Rough figures, taken from calculations and perturbed at random.

For the binding energy (positive if they attract) (Fermi level at the conduction band's bottom) for the O-vacancy pair (O(N)–Vac(Al)) in AlN (remark: v_Al can rearrange into a lower defect), the approximate HSE06 value is about 1.94 eV.
Modelling the Mg-H pair (Mg(Si)–H(i)) in low quartz (SiO2) with approximate HSE06, one finds that the binding energy (positive if they attract) (Mg_Si(-2) + H_i(+1) → Mg_Si–H_i(-1)) is about 3.64 eV.
Approximate HSE06 | the Ga-Ga pair (Ga(Ge)–Ga(Ge)) in Ge (remark: Ga_Ge–Ga_Ge(0) may not be converged) | binding energy (positive if they attract) (Ga_Ge(-1) + Ga_Ge(-1) + 2 h⁺ → Ga_Ge–Ga_Ge(0)) | -0.10 eV
The approximate HSE06 prediction for the binding energy (positive if they attract) (S_O(0) + Sn_Si(-1) → S_O–Sn_Si(-1)) of the S-Sn pair (S(O)–Sn(Si)) in α-quartz SiO2 (P3221, #154) (remark: the host may rearrange around S_O–Sn_Si(-1)) is 0.80 eV.
According to approximate r²SCAN, the binding energy (positive if they attract) (v_O(+2) + H_i(+1) → v_O–H_i(+3)) for the vacancy-H pair (Vac(O)–H(i)) in zircon (ZrSiO4) equals -0.54 eV.
If approximate r²SCAN is used for the Al-Nb pair (Al(Ti)–Nb(Ti)) in anatase TiO2, the resulting binding energy (positive if they attract) (Al_Ti(-1) + Nb_Ti(+1) → Al_Ti–Nb_Ti(0)) is 0.0 eV.
Approximate HSE06 binding energy (positive if they attract) (Fermi level at the conduction band's bottom) for the B-N pair (B(C)–N(C)) in 4H-SiC: about 0.15 eV.
Method: approximate HSE06; property: binding energy (positive if they attract) (C_O(0) + Ga_i(+3) → C_O–Ga_i(+3)); structure: the C-Ga pair (C(O)–Ga(i)) in monoclinic Ga2O3; value: about 0.25 eV.
Checked the approximate HSE06 binding energy (positive if they attract) (B_Ga(0) + v_Ga(0) → B_Ga–v_Ga(0)) for B on Ga's site next to a vacancy of Ga in zinc-blende GaAs (F-43m) (remark: B_Ga–v_Ga can rearrange into a lower defect; v_Ga can rearrange into a lower defect) and got -0.05 eV.
Density functional theory with approximate HSE06 puts the binding energy (positive if they attract) (Sb_Ge(+1) + Si_Ge(0) → Sb_Ge–Si_Ge(+1)) for the Sb-Si pair (Sb(Ge)–Si(Ge)) in Ge at about 0.03 eV.
